Estimates, from a fitted model

# ML-estimated work function [eV]; ML-estimated compression modulus [GPa]
Cr6Cd4TeSe12: 4.9 75
Sr0.85Ba0.15: 2.5 11
Zn0.23Sn1.77N2: 4.8 110
Ti5.068Ge2.753Ga0.0179Al0.1611: 4.0 130
Tm2Te3: 4.6 41
CuTiO3: 5.7 90
MnCuOF: 5.0 100
Re0.9Pt0.1: 5.1 370
ZrN0.819Cl0.091 (Fm-3m, cubic): 3.1 210
Tl0.95In0.05: 3.9 33
Hf2GeTe6: 5.2 30
RuSe0.392S1.568: 5.0 180
Na3Eu6ClO10: 4.1 100
GdSi5.9Ge0.3: 4.4 100
B6Au: 5.3 200
Hf0.6Zr0.4: 3.9 100
LuTa6: 3.8 150
CdSi2H4BrN5: 5.1 46
Gd0.4Er0.6B6: 3.8 170
GdBiPt0.99Ni0.01: 3.7 100
GaCu3: 4.7 130
TlBi0.6Sb0.4Te2 (R-3m, rhombohedral): 4.7 35
Si4Se9 (Pca21, orthorhombic): 5.2 13
PbCuIF: 4.7 38